Estimates, from a fitted model

For each compound: ML-estimated elastic stiffness c_11 [GPa]; ML-estimated highest phonon frequency [cm⁻¹]; ML-estimated atomic volume [Å³/atom]
CoBr3, 33 280 26.4
CoRhF6, 57 580 12.24
TmCoAl4Ge2, 180 380 17.79
BrFNi (#129), 110 430 17.58
Cs2AgSb2I3Cl14, 16 370 32.5
Co2O3, 390 670 8.95
ordered K1.5Li0.5CrO4, 52 960 15.73
GaAsS4, 42 440 23.6
Ca3Cs3F13Ge2, 72 520 18.22
Fe0.8Pd0.2, 200 290 12.92
NdNi2B2N, 290 940 11.23
Cd2Si, 110 210 21.9
Mo3Sb4.78Te2.22, 180 260 22.7
NaSF3, 31 700 15.40
AgNiBr3, 48 220 24.3
Ta2CoPb3O9, 180 800 13.30